Estimated by a model fitted to DFT

Within surrogate HSE06, one Ba atom in place of a host Hf atom as a nearest neighbour of Y occupying one Hf site in polar orthorhombic HfO2 (Pca21) is found to have a complex binding energy, Ba_Hf(+1) + Y_Hf(-1) → Ba_Hf–Y_Hf(0) of 0.28 eV.